compound & method & remark & interfacial work of separation [J/m²] \\
\hline
TmMg(100) [Pm$\bar{3}$m]/antimony trisulfide (100) [Pnma] & ML-r2SCAN+rVV10 & this method failed a lab check & 4.12 \\